crystal; symmetry; theory; remark; result
P-31m Ta2N(11-2-1)/P-3m1 CaMg2N2(0001) stack; -; ML-r2SCAN+rVV10 with HSE06 band edges; this method failed a lab check; n-type Schottky barrier 1.20 eV
Ta9O25As; No. 82; ML-r²SCAN; without LO-TO splitting; highest optical phonon frequency at Γ 1019 cm⁻¹
Ga5Ir6Co; No. 71; ML-r²SCAN; -; estimated Eg 0.00 eV
junction between PbZrxTi1−xO3 (x = 0.75) and LaInO3, pseudomorphic on GdScO3(001); -; an ML model of a dielectric-dependent hybrid + SOC; this method failed a lab check; valence band lineup (PbZr0.75Ti0.25O3 measured from LaInO3) 0.76 eV